Compound; Method; Remark; Unrelaxed work of separation [J/m²]
Mg3Mo on amorphous HfO2; ML-DFT (r2SCAN); a learned potential made the glass; 1.92
Au3Al/a-ZrO2 interface; ML-DFT (r2SCAN); a learned potential made the glass; 1.52
largely disordered Tl/a-HfSiO4 interface; ML-DFT (r2SCAN); a learned potential made the glass; 0.27
InTi/a-Al2O3 interface; ML-DFT (r2SCAN); a learned potential made the glass; 0.99
crystalline NiN/a-HfSiO4 interface; ML-DFT (r2SCAN); a learned potential made the glass; 0.89
crystalline AlMo/a-HfO2 interface; ML-DFT (r2SCAN); a learned potential made the glass; 2.43
crystalline Al3Au/a-HfSiO4 interface, with 7 interfacial O atoms per nm²; ML-DFT (r2SCAN); a learned potential made the glass; 2.23
Lu3Ta/a-Al2O3 interface; ML-DFT (r2SCAN); a learned potential made the glass; 4.14
MnW/a-Al2O3 interface; ML-DFT (r2SCAN); a learned potential made the glass; 2.53
Ag3Cr/a-HfO2 interface; ML-DFT (r2SCAN); a learned potential made the glass; 0.98
TiMo/a-SiO2 interface; ML-DFT (r2SCAN); a learned potential made the glass; 2.85
crystalline Ag3Ti/a-SiO2 interface; ML-DFT (r2SCAN); a learned potential made the glass; 1.08